| crystal | theory | remark | result |
|---|---|---|---|
| non-crystalline Si–As–Sb–S (13 at.% Si, 17 at.% As, 5 at.% Sb and 65 at.% S) | ML-r2SCAN+D3 | a learned potential made the glass | estimated gap without tail states 2.35 eV |
| non-crystalline Ge–Te–Se (16 at.% Ge, 73 at.% Te and 11 at.% Se) | ML-HSE | a learned potential made the glass | estimated gap without tail states 1.33 eV |
| non-crystalline silicon lanthanum aluminum scandium oxynitride (Si$_{0.57}$La$_{0.15}$Al$_{0.14}$Sc$_{0.14}$O$_{1.276}$N$_{0.339}$) | ML-HSE | a learned potential made the glass | estimated gap with tail states 4.56 eV |
| amorphous Se65Al19La16 oxide | ML-r²SCAN | a learned potential made the glass | estimated gap with tail states 3.35 eV |
| amorphous Si50La28Y22 oxynitride with 23% N | ML-HSE | a learned potential made the glass | estimated gap with tail states 4.43 eV |
| non-crystalline Ge$_{0.51}$Ta$_{0.49}$O$_x$ | ML-r²SCAN | a learned potential made the glass | estimated gap with tail states 3.84 eV |
| amorphous As22Se78 | ML-r2SCAN+D3 | a learned potential made the glass | estimated gap without tail states 1.60 eV |
| non-crystalline titanium yttrium silicon oxynitride (Ti$_{0.4}$Y$_{0.3}$Si$_{0.3}$O$_{1.392}$N$_{0.306}$) | ML-r²SCAN | a learned potential made the glass | estimated gap with tail states 2.54 eV |
| amorphous Si24Se76 | ML-r2SCAN+D3 | a learned potential made the glass | estimated gap without tail states 2.08 eV |
| amorphous Al40Mg37Si23 oxide | ML-r²SCAN | a learned potential made the glass | estimated gap with tail states 4.04 eV |
| non-crystalline selenium-sulfur (70 at.% Se and 30 at.% S) | ML-HSE | a learned potential made the glass | estimated gap without tail states 2.50 eV |
| amorphous Al65Si20Sr15 oxide | ML-r²SCAN | a learned potential made the glass | estimated gap with tail states 4.22 eV |
| non-crystalline Ga–As–S (17 at.% Ga, 27 at.% As and 56 at.% S) | ML-HSE | a learned potential made the glass | estimated gap without tail states 2.36 eV |
| amorphous Ti50As50 oxynitride with 20% N | ML-r²SCAN | a learned potential made the glass | estimated gap with tail states 2.12 eV |
| amorphous As85Ta15 oxide | ML-r²SCAN | a learned potential made the glass | estimated gap with tail states 3.30 eV |
| Si₀.₇₁Al₀.₂₉O₁.₃₃N₀.₃₅ glass | ML-HSE | a learned potential made the glass | estimated gap with tail states 4.90 eV |